Surrogate-model predictions

CdTe, interstitial Sb atom in the +2 charge state, zinc-blende / ML-predicted HSE06 / migration barrier 0.74 eV
bulk 2H-WS2, Ca_W substitution next to Ge on the W site / ML-HSE06 / binding energy of the neutral pair 0.76 eV
CaF2, Nb on interstitial sites carrying total charge +5, fluorite-type / ML-predicted HSE06 / energy barrier for diffusion (excluding formation) 2.72 eV
HfSiO4 (I41/amd), Mg-on-Si substitution adjacent to substitutional Ni on the Si site / ML-estimated HSE06 / complex binding energy with E_F at the conduction band's bottom -1.7 eV
ZrO2, Mo_i, q = +6, tetragonal / ML-predicted HSE06 / rate-limiting migration barrier 3.06 eV
monoclinic Ga2O3, Al on Ga's site next to interstitial N / estimated HSE06 / binding energy (positive if they attract) (Fermi level at the host's own trapped hole's level) 0.05 eV
zinc-blende GaAs, Te_As-N_i pair / ML-estimated HSE06 / fixed-charge binding energy (q = 0) 0.57 eV
beta-Si3N4 (P63/m), Nb on Si's site next to a vacancy of N / ML-estimated HSE06 (remark: shallow levels aren't counted) / thermodynamic charge transition level (+2/+1) from the valence band 1.41 eV
4H-SiC, Ga on Si's site next to interstitial Cr / surrogate HSE06 / binding energy with pair and constituents neutral 3.04 eV
wurtzite GaN (P63mc), La_Ga-Ta_Ga pair / ML-estimated HSE06 (remark: shallow levels aren't counted) / (+1/0) level measured from the valence band maximum 2.97 eV
rutile SnO2, nearest-neighbor pair of Sb at a Sn site and C at an O site / ML-HSE06 / defect-pair binding energy for C_O(+2) + Sb_Sn(+1) → C_O–Sb_Sn(+3) -0.41 eV
rutile TiO2 (P42/mnm), complex of chlorine replacing an oxygen atom and a V_O vacancy / ML-predicted HSE06 / energy released by the reaction Cl_O(+1) + v_O(0) → Cl_O–v_O(+1) 0.02 eV